crystal & symmetry & functional & bulk modulus [GPa] \\
\hline
Sc2Te3 & R-3c & ML-r2SCAN & 53 \\
Ca3Y7Zn9Pd12Ru & Pmm2 & ML-r2SCAN & 89 \\